Q: What does ML-r2SCAN+D3 give for a-Si25As4Te36S35 (at.%) (remark: a learned potential made the glass)?
A: The predicted bandgap energy with band tails omitted is 1.7 eV.

Q: What does ML-r2SCAN+rVV10 with HSE06 band edges give for cubic ZrIr3(100) on top of orthorhombic K2PtS2(011), lattice match 2 (remark: this method failed a lab check)?
A: The n-type SBH is 0.6 eV.

Task: estimate the ML-r2SCAN meta-GGA result for Mn2Si (space group Pnma, No. 62).
Answer: intraband plasma frequency 3.0 eV

Q: What does ML-r2SCAN meta-GGA give for Zn14MoRh7W2 (space group C2/m, No. 12)?
A: The heat of formation is -0.2 eV atom⁻¹.

Task: estimate the ML-r2SCAN with HSE06 band edges result for a Ni_Cu center in Dy3CuGeSe7 (space group P63, No. 173) (remark: further charges may be stable; 4f levels left out).
Answer: acceptor ionization energy (0/-) 1.7 eV

Task: estimate the ML-HSE06 + SOC result for Hg0.375Cd0.1875Mg0.4375Se/MgSe on Zn0.4375Cd0.5625Se(001) (remark: this method failed a lab check).
Answer: ΔEc (MgSe relative to Hg0.375Cd0.1875Mg0.4375Se) 1.3 eV

Task: estimate the ML-r2SCAN+U result for Mn2ZnFe3F12 (space group P3, No. 143) (remark: without LO-TO splitting).
Answer: maximum zone-center phonon frequency (no LO-TO splitting) 499 cm⁻¹

Q: What does ML-r2SCAN+rVV10 give for a-Si0.54Al0.46O0.71N0.71 (remark: a learned potential made the glass)?
A: The density is 3.0 g/cm3.

Task: estimate the ML-r2SCAN+rVV10 result for a (210)-oriented surface of wurtz-kesterite Ag2CdSnS4.
Answer: surface energy σ 0.5 J/m²

Q: What does ML-r2SCAN meta-GGA give for the Ba_Mg + Mg_Ba antisite pair in BaMgSi (space group Pnma, No. 62) (charge: 0)?
A: The antisite pair formation energy (nearby sites) is 1.9 eV.

Task: estimate the ML-r2SCAN+rVV10 result for HgIn2S3I2 (space group P-1, No. 2).
Answer: electron effective mass 0.3 mₑ

Q: What does ML-r2SCAN with HSE06 band edges give for a V_Al center in Al6Cu6Sn4Ge2S15 (space group C2, No. 5) (at the chemical potential limit most favorable to the defect) (remark: further charges may be stable)?
A: The formation energy with the Fermi level at midgap is 1.7 eV.

Q: What does ML-r2SCAN meta-GGA give for AuZn2Al (space group P4/mmm)?
A: The bulk modulus is 109 GPa.

Task: estimate the ML-r2SCAN+rVV10 result for a-In26Sb40S34 (at.%) (remark: a learned potential made the glass).
Answer: density 5.4 g/cm3

Q: What does ML-r2SCAN+U give for PbMn4O9 (space group C2/m, No. 12)?
A: The shear modulus is 43 GPa.

Task: estimate the ML-r2SCAN meta-GGA result for NbIr3 on AlN(0001).
Answer: interfacial energy σ 2.6 J/m²

Task: estimate the ML-r2SCAN meta-GGA result for Sc8CTe4S3 (space group R-3m, No. 166).
Answer: predicted bandgap energy 0.0 eV

Task: estimate the ML-HSE06 + SOC result for the junction between Ge0.625Si0.375 and Ge0.875Si0.125, coherently strained to (001)-oriented InP (remark: this method failed a lab check).
Answer: ΔEc (Si0.125Ge0.875 relative to Si0.375Ge0.625) 0.1 eV

Q: What does ML-r2SCAN meta-GGA give for a dilute Sc impurity in Sn (elemental tin) (space group P63/mmc, No. 194)?
A: The solution energy relative to the elemental solute is -0.1 eV.

Q: What does ML-r2SCAN meta-GGA give for the (100) surface of Cs3ErSe3 (space group P213) (remark: 4f levels left out)?
A: The ionization energy is 3.5 eV.

Q: What does ML-HSE06 + SOC give for the junction between indium arsenide and gallium arsenide, coherently strained to (110)-oriented InP (remark: this method failed a lab check)?
A: The ΔEv (InAs relative to GaAs) is 0.1 eV.

Task: estimate the ML-r2SCAN meta-GGA result for Ca6Y11Al18Pt25 (space group Ima2, No. 46).
Answer: intrinsic resistivity at 300 K 63 μΩ cm

Q: What does ML-r2SCAN+rVV10 give for the (001) surface of Mn4As3S (space group I-42m)?
A: The surface energy σ is 0.7 J/m².

Task: estimate the ML-HSE06 + SOC result for the junction between Al0.75In0.25As and gallium antimonide, coherently strained to (001)-oriented In0.75Al0.25As (remark: this method failed a lab check).
Answer: ΔEc (GaSb relative to In0.25Al0.75As) 0.1 eV